# Machine-learning estimates (not first-principles results)

| Crystal | Symmetry | System | Theory | Remark | Result |
|---|---|---|---|---|---|
| largely disordered AlAu on amorphous ZrO2 | - | - | ML-r²SCAN | a learned potential made the glass; this method failed a lab check | effective work function 3.76 eV |
| Zn3Os/amorphous SiO2 | - | - | ML-r²SCAN | a learned potential made the glass | unrelaxed work of separation 0.38 J/m² |
| Pm-3n W(111) on P63mc CdS(10-10) | - | - | ML-r2SCAN+rVV10 with HSE06 band edges | this method failed a lab check | electron barrier 0.18 eV |
| Re-doped Ni at 800 K | - | - | ML-r²SCAN | - | free energy of segregation to grain boundaries -0.16 eV |
| Rb4Y2Te5 | P-1 | - | ML-r2SCAN and r2SCAN+rVV10 | - | static dielectric constant 9.5 |
| amorphous Sn69Al19Hf12 oxide | - | - | ML-r²SCAN | a learned potential made the glass | static dielectric constant 14.2 |
| AlAs/In0.6875Al0.3125As0.25P0.75 heterojunction, pseudomorphic on InP(001) | - | - | ML-HSE06 with spin–orbit coupling | this method failed a lab check | hole barrier from the first layer into the second 0.05 eV |
| Li6BeZrF12 | Pmm2 | - | ML-HSE06 | - | electronic permittivity 2.00 |
| ZnBi2O4 | C2/m | Zn vacancy (V_Zn) diffusion, ion charge: 2, path: the easiest | ML-HSE06 on a learned potential's paths | - | migration barrier 1.03 eV |
| CoAl6(AsO4)4(OH)8·4H2O | P-1 | - | ML-HSE06 | - | predicted band gap 4.92 eV |
| Cu6SnSb | P-6m2 | - | ML-r²SCAN | - | predicted band gap 0.00 eV |
| SnV2Cl6 | R3m | - | ML-r2SCAN+rVV10 | - | shear modulus 9.1 GPa |
| In0.1875Al0.125Ga0.6875As/InAs0.1875P0.8125 heterojunction, pseudomorphic on InP(001) | - | - | ML-HSE06 with spin–orbit coupling | this method failed a lab check | hole barrier from the first layer into the second 0.36 eV |
| Dy4MgS7 | Cm | P at the S position, optimal growth conditions for forming the defect | ML-r2SCAN+rVV10 with HSE06 band edges | further charges may be stable | formation energy with Fermi level in mid gap 1.14 eV |
| amorphous 45.9Ga2O3·18In2O3·36.1GeO2 | - | - | ML-r²SCAN | a learned potential made the glass | static dielectric constant 11.7 |
| film of MnIr(112) (P4/mmm) on SrGd2O4(100) (Pnma), lattice match 2 | - | - | ML-r2SCAN+rVV10 | this method failed a lab check | work of separation 1.50 J/m² |
| V7B4N4(0 1 1) slab | Immm | - | ML-r²SCAN | - | surface energy 2.66 J/m² |
| YNiGe3 | Cmmm | - | ML-r2SCAN, quasi-harmonic to first order | - | mean linear thermal expansion at 300 K by r2SCAN 11.6 10⁻⁶/K |
| Bi2Pt3Se6 | Cmcm | - | ML-optB86b-vdW | - | predicted band gap 0.00 eV |
| TiNBr bilayer | - | - | ML-r2SCAN+rVV10 | this method failed a lab check | work of separation 0.245 J/m² |
| CaMg2As2(0001) (P-3m1)/SnO2(100) (P4_2/mnm) interface | - | - | ML-r2SCAN+rVV10 with HSE06 band edges | - | valence offset (film less substrate) 3.29 eV |
| PbSe(100) (Fm-3m) contacted by V6C5(10-12) (P3_112) | - | - | ML-r2SCAN+rVV10 with HSE06 band edges | this method failed a lab check | electron barrier -0.32 eV |
| AgNbO3/KNb0.25Sb0.75O3 heterojunction, pseudomorphic on BaGeO3(001) | - | - | an ML model of a dielectric-dependent hybrid with spin–orbit coupling | this method failed a lab check | electron barrier from the first layer into the second 0.01 eV |
| 1L-WS2 contacted by Cu(100) | - | - | ML-r2SCAN+rVV10 with HSE06 band edges | this method failed a lab check | electron barrier 0.64 eV |
| Dy2TiO5 | Pnma | neutral O vacancy, O-rich | ML-r²SCAN | - | formation energy 6.09 eV |
| Pt5Ga3 on 6H-SiC(000-1) | - | - | ML-r2SCAN with HSE06 band edges | this method failed a lab check | electron barrier 0.89 eV |
| NaBr | P-42_1m | - | ML-r²SCAN | - | predicted band gap 4.74 eV |
| ZnS0.6875Te0.3125/Cd0.375Mg0.625S heterojunction, pseudomorphic on In0.25Ga0.75As(001) | - | - | ML-HSE06 with spin–orbit coupling | this method failed a lab check | hole barrier from the first layer into the second 1.52 eV |
| ZrPtSn | F-43m | - | ML-r²SCAN | - | mean lattice thermal conductivity with one isotope of each element at 300 K by the Boltzmann equation in r2SCAN 16.8 W/(m K) |
| AgZnCoF6 | Cc | - | ML-HSE06 | - | predicted band gap 1.79 eV |
| Mo3La/amorphous Al2O3 | - | - | ML-r²SCAN | a learned potential made the glass; this method failed a lab check | effective work function 3.44 eV |
| ZrAl12Tl2Cu5Te28Au9 | P-1 | - | ML-r2SCAN and r2SCAN+rVV10 | - | static dielectric constant 15.5 |